Machine-learning estimates, not calculations

* NiSi2 (110) [Fm-3m] deposited on HfTe2 (0001) [P-3m1]: ML-estimated r²SCAN+rVV10 work of separation 0.39 J/m^2
* Au (110) [Fm-3m] deposited on Pt5Se4 (001) [P21/c]: ML-estimated r²SCAN+rVV10 work of separation 1.43 J/m^2
* C2/m Ni3Sn4(001) on R-3m PdCoO2(01-15): ML-estimated r²SCAN+rVV10 work of separation 2.42 J/m^2
* Mg(0001) on VC(110) (rock salt structure): ML-estimated r²SCAN+rVV10 (remark: this method has passed no lab check, and failed one on pairs that react) work of separation 3.2 J/m^2
* Ti2AlC (0001) [P63/mmc] deposited on Pt (110) [Fm-3m]: ML-estimated r²SCAN+rVV10 work of separation 5.89 J/m^2
* Ag3Sn (001) [Pmmn] deposited on As2Te3 (001) [C2/m]: ML-estimated r²SCAN+rVV10 (remark: this method failed a lab check: work of separation) work of separation 0.65 J/m^2
* Fm-3m HgF2(110) on I4/mmm Bi2O2Se(103): ML-estimated r²SCAN+rVV10 work of separation 1.21 J/m^2
* AgBr (100) [Fm-3m] deposited on ScN (100) [Fm-3m]: ML-estimated r²SCAN+rVV10 work of separation 0.66 J/m^2
* Al (100) [Fm-3m] deposited on SiSe2 (110) [Ibam]: ML-estimated r²SCAN+rVV10 (remark: this method failed a lab check: work of separation) work of separation 0.26 J/m^2
* NdHg (100) [Pm-3m] deposited on Mg (0001) [P63/mmc]: ML-estimated r²SCAN+rVV10 work of separation 1.52 J/m^2
* IrO2 (110) [P42/mnm] deposited on RbYS2 (10-11) [R-3m]: ML-estimated r²SCAN+rVV10 (remark: this method failed a lab check: work of separation) work of separation 0.51 J/m^2
* P-3m1 Ta2C(0001) on Pm-3m ZrRh3(100): ML-estimated r²SCAN+rVV10 work of separation 6.26 J/m^2